Rough figures, taken from calculations and perturbed at random

formula, space group, case, theory, remark, migration barrier (in all three dimensions) [eV]
zinc-blende BAs, -, Se_As–V_As complex with charge 0, approximate r2SCAN, "In r2SCAN the search met a form with two or more host atoms on other elements' sites, 4.9 eV under the path's top; The r2SCAN search in 64 sites also met a path whose top is at only about 6.1 eV; The program warned of unstable_filling at the lowest form or on the highest hop, so an electronic state may not be the lowest; At the highest saddle the closed shell isn't the lowest electronic state", 6.86
ZnTe, F-43m, "vacancy-mediated Na diffusion, zinc-blende, on Zn's site, paired with a vacancy of Zn, charge -3", approximate r2SCAN, "The guest and the vacancy have formal charges of one sign, so they may repel, and be kept together only by the definition; In r2SCAN a form with the empty site further from the guest, or the host further rearranged, lies up to 0.2 eV below the lowest compact form", 1.36
ZnS, F-43m, "N(S) diffusing via V(S) in charge state -1, zinc-blende", approximate HSE06, "The lowest form's or the saddle's largest moves, in the smaller cell and then in HSE06, add up to over 0.8 Å, so HSE06's value is less sure", 3.24